Estimates from a network trained on simulations.

With ML-r2SCAN, we obtain for Tb₄IrBi (F4̄3m, cubic) a ν of 0.32.

With ML-r2SCAN, we obtain for Mg3Sc2RhAu (P1) a ν of 0.33.

With ML-r2SCAN, we obtain for Ti2Zn (I4/mmm) a ν of 0.30.

Calculations on Sc₆NiZn₅ (Immm, orthorhombic) with ML-r2SCAN yield a ν of 0.26.

With ML-r2SCAN, we obtain for Ba₃YIr₂O₉ (P6₃/mmc, hexagonal) a ν of 0.33.

With ML-r2SCAN+rVV10, we obtain for MnAsSe2I (C2/m) a ν of 0.26.

Calculations on ZrZnCdNi3PbO9 (Imma) with ML-r2SCAN+U yield a ν of 0.34.

With ML-r2SCAN, we obtain for BaNiGe₂ (Cmcm, orthorhombic) a ν of 0.26.

Calculations on CaHf15Ge16 (Cm) with ML-r2SCAN yield a ν of 0.28.

With ML-r2SCAN, we obtain for CaIr₂Al₉ (I4₁/amd, tetragonal) a ν of 0.30.

With ML-r2SCAN+U, we obtain for MnScCrO₄ (Imma, orthorhombic) a ν of 0.33.

Calculations on SrLaO(PO₄) (C2/c, monoclinic) with ML-r2SCAN yield a ν of 0.35.

With ML-r2SCAN, we obtain for Ni₃SnS₄ (C2, monoclinic) a ν of 0.32.

Calculations on SrGaGe (P3m1) with ML-r2SCAN yield a ν of 0.19.

With ML-r2SCAN, we obtain for ErAuO₃ (P2₁/m, monoclinic) a ν of 0.32.

Calculations on Cr₂MnF₅ (C2/c, monoclinic) with ML-r2SCAN+rVV10 yield a ν of 0.35.